# ML estimates for known or invented materials

ML-r2SCAN, of the electrons alone, at long wavelengths run on Cs4CrSe4 in P42/nmc finished: birefringence = 0.033